Estimates for ideal, clean interfaces

formula & functional & remark & result \\
\hline
hexagonal Cr$_{2}$AlC(0001) grown on hexagonal SrPd$_{5}$(0001) & ML-predicted r2SCAN+rVV10 & - & ideal work of separation (W$_{sep}$) 5 J/m2 \\
TaN(10$\bar{1}$0) (P$\bar{6}$m2) grown on rock-salt CdO(100) & ML-predicted r2SCAN+rVV10 & this method failed a lab check: work of separation & ideal work of separation (W$_{sep}$) 1.3 J/m2 \\
Ibam Ba2ZnSb2(010) on P-421m AgYTe2(001) & ML-predicted r2SCAN+rVV10 & - & ideal work of separation (W$_{sep}$) 0.7 J/m2 \\
hexagonal LaSeF(10$\bar{1}$0) grown on tetragonal AgGaSe$_{2}$(110) & ML-predicted r2SCAN+rVV10 & - & ideal work of separation (W$_{sep}$) 0.5 J/m2 \\
hexagonal Ta$_{4}$AlC$_{3}$(0001) grown on cubic InSb(110) & ML-predicted r2SCAN+rVV10 & this method failed a lab check: work of separation & ideal work of separation (W$_{sep}$) 2.3 J/m2 \\
tetragonal TiH$_{2}$(112) grown on bcc Nb(100) & ML-predicted r2SCAN+rVV10 & - & ideal work of separation (W$_{sep}$) 2.8 J/m2 \\
Zr(0001) in contact with calcium hexaboride-type YB$_{6}$(111) & ML-predicted r2SCAN+rVV10 & this method has passed no lab check, and failed one on pairs that react & separation work 3.3 J/m2 \\
tetragonal KN$_{3}$(112) grown on tetragonal AgAlSe$_{2}$(110) & ML-predicted r2SCAN+rVV10 & - & ideal work of separation (W$_{sep}$) 0.6 J/m2 \\
Pm-3m ScPd3(100) on P63/mmc LaSeF(10-10) & ML-predicted r2SCAN+rVV10 & this method failed a lab check: work of separation & ideal work of separation (W$_{sep}$) 0.8 J/m2 \\
marcasite-type NiSb$_{2}$(010) grown on hexagonal perovskite Ba$_{5}$Ta$_{4}$O$_{15}$(0001) & ML-predicted r2SCAN+rVV10 & this method failed a lab check: work of separation & ideal work of separation (W$_{sep}$) 0.4 J/m2 \\
cubic FeRh(110) grown on cubic HfW$_{2}$(110) & ML-predicted r2SCAN+rVV10 & - & ideal work of separation (W$_{sep}$) 4.8 J/m2 \\
trigonal Mg$_{3}$Nb$_{6}$O$_{11}$(0001) grown on hexagonal Al$_{5}$C$_{3}$N(0001) & ML-predicted r2SCAN+rVV10 & - & ideal work of separation (W$_{sep}$) 1.3 J/m2 \\
α-Ti$_{3}$SiC$_{2}$(0001) grown on cubic AlAs(110) & ML-predicted r2SCAN+rVV10 & this method failed a lab check: work of separation & ideal work of separation (W$_{sep}$) 2.8 J/m2 \\
Be(0001) on CaO(110) (rock salt structure) & ML-predicted r2SCAN+rVV10 & this method failed a lab check: a work of adhesion's change between two substrates & separation work 1.8 J/m2 \\
hexagonal Y$_{5}$Ge$_{3}$(10$\bar{1}$0) grown on hexagonal TaS$_{2}$(0001) & ML-predicted r2SCAN+rVV10 & - & ideal work of separation (W$_{sep}$) 2.7 J/m2 \\
Pt(001) in contact with rock salt-type HfN(001) & ML-predicted r2SCAN+rVV10 & this method has passed no lab check, and failed one on pairs that react & separation work 4.6 J/m2 \\